Compound	Space group	Case	Method	Remark	Result
Ga$_4$RuSeSi$_2$Te$_3$	Pmm2, no. 25	-	ML-r²SCAN+rVV10	-	electron band mass 0.32 m0
V(110) bonded to LaPO$_4$(001)	-	-	ML-r²SCAN+rVV10 with HSE06 band edges	-	φ$_{Bn}$ 2.57 eV
Ga$_5$NO$_6$	P6$_3$mc, no. 186	Ga vacancy (V$_{\mathrm{Ga}}$)	ML-r²SCAN with HSE06 band edges	further charges may be stable	E(0/-) - E$_{VBM}$ 1.85 eV
β-(Al$_x$Ga$_{1-x}$)$_2$O$_3$ (x = 0.75)/β-Al$_{0.5}$In$_{0.25}$Ga$_{1.25}$O$_3$ heterojunction, strained to β-Al$_{0.5}$Ga$_{1.5}$O$_3$ ($\bar{2}$01)	-	-	an ML model of a dielectric-dependent hybrid + SOC	this method failed a lab check	valence band offset (β-Al$_{1.5}$Ga$_{0.5}$O$_3$ relative to β-Al$_{0.5}$In$_{0.25}$Ga$_{1.25}$O$_3$) -0.56 eV
Co$_3$Mn$_2$Ni	P4/mmm, no. 123	(001) surface plane	ML-r2SCAN meta-GGA	-	DFT-r2SCAN adsorption energy of atomic chlorine -1.95 eV
CoCrSn	P$\bar{6}$2m, no. 189	-	ML-r2SCAN meta-GGA	-	bulk modulus B$_0$ 110 GPa
amorphous Al$_{0.55}$Sr$_{0.27}$Hf$_{0.18}$O$_{0.372}$N$_{0.722}$	-	-	ML-r²SCAN+rVV10	a learned potential made the glass	Young's modulus (Y) 123 GPa
W(111)/monolayer Bi$_2$Se$_3$	-	-	ML-r²SCAN+rVV10	-	work of adhesion W$_{adh}$ for rigid separation 4.62 J/m²
F$_7$SiV	P$\bar{1}$, no. 2	-	ML-r²SCAN+U	-	estimated VBM–CBM gap 1.73 eV
Al$_{13}$Sr$_7$	P$\bar{3}$m1, no. 164	-	ML-r2SCAN meta-GGA	-	estimated VBM–CBM gap 0.00 eV
AuF$_5$Rb$_2$	P2$_1$, no. 4	-	ML-r2SCAN meta-GGA	without LO-TO splitting	highest optical phonon frequency at Γ 563 cm-1
GaAs$_{1-x}$Sb$_x$ (x = 0.8125)/ZnTe heterojunction, strained to GaAs (001)	-	-	ML-HSE06 + SOC	this method failed a lab check	conduction band offset (ZnTe relative to GaAs$_{0.1875}$Sb$_{0.8125}$) 0.36 eV
FeCo3As4	Pm	-	ML-r2SCAN meta-GGA	-	Drude plasma frequency 2.56 eV
β-Al$_{0.25}$In$_{0.25}$Ga$_{1.5}$O$_3$/β-(In$_x$Ga$_{1-x}$)$_2$O$_3$ (x = 0.125) heterojunction, strained to β-AlIn$_{0.5}$Ga$_{0.5}$O$_3$ (010)	-	-	an ML model of a dielectric-dependent hybrid + SOC	this method failed a lab check	conduction band offset (β-In$_{0.25}$Ga$_{1.75}$O$_3$ relative to β-Al$_{0.25}$In$_{0.25}$Ga$_{1.5}$O$_3$) -0.21 eV
Ti2MnCu2	P4/mbm	-	ML-r2SCAN meta-GGA	-	bulk resistivity at room temperature 58 μΩ·cm
Al$_7$Ge$_6$Si$_3$Te$_8$	R3m, no. 160	-	ML-r2SCAN meta-GGA	-	formation enthalpy -0.27 eV atom⁻¹
KGaTe2	Pc	-	ML-HSE06 hybrid DFT	-	high-frequency dielectric constant ε$_∞$ 5.60
AuBaIn	P$\bar{6}$m2, no. 187	-	ML-r2SCAN meta-GGA	-	estimated VBM–CBM gap 0.00 eV
BaSe$_2$	C2/c, no. 15	(110) surface plane, from the bulk band edges	ML-HSE06 hybrid DFT	-	IP 5.02 eV
Cd$_3$Cu$_{13}$O$_{16}$	Pmm2, no. 25	temperature: 300	ML-r2SCAN meta-GGA	-	r2SCAN-BTE orientationally averaged lattice thermal conductivity at 300 K in the isotopically pure limit 5.8 W/m-K
CaSe	Fm$\bar{3}$m, no. 225	-	ML-r2SCAN meta-GGA	-	r2SCAN-BTE orientationally averaged lattice thermal conductivity at 300 K in the isotopically pure limit 20.0 W/m-K
Ba$_3$O$_6$PtZn	C2/c, no. 15	at 300 K	ML-r2SCAN meta-GGA	-	monoisotopic lattice thermal conductivity 2.21 W/m-K
MnNa$_2$S$_3$	C2/m, no. 12	neutral S vacancy (V$_{\mathrm{S}}$), S-rich	ML-HSE06+D3	-	defect formation enthalpy ΔH$_f$ 1.36 eV
CoMn3N4	C2/m	-	ML-r²SCAN, quasi-harmonic to first order	-	average linear CTE at 300 K (r2SCAN) 10.1 10⁻⁶/K